* NiSi [P213], Ni diffusion via vacancies, path: the easiest: ML-r²SCAN on a learned potential's paths Em 1.24 eV
* Bi2ReZr6 [P-62m], (11-22) facet: ML-r²SCAN surface energy γ 1.40 J m⁻²
* Ti [Pm-3n], single sulfur impurity atom: ML-r²SCAN dissolution energy from the elemental solute -1.94 eV
* Hf4CuNi5Pd2 [P1]: ML-r²SCAN modulus of rigidity (G) 58 GPa
* TiMgF6 [P-1]: ML-HSE06 E_form -3.65 eV per atom
* Be3Pt [P-4m2], (111) facet: ML-r²SCAN surface energy γ 2.02 J m⁻²
* a-SiO2-Ta2O5-Sc2O3 (molar ratio 66.7:26.7:6.7): ML-r²SCAN (remark: a learned potential made the glass) ΔE_form -2.99 eV per atom
* monolayer ZrS3 on Ru(0001): ML-r²SCAN+rVV10 with HSE06 band edges (remark: this method failed a lab check) φBn 0.19 eV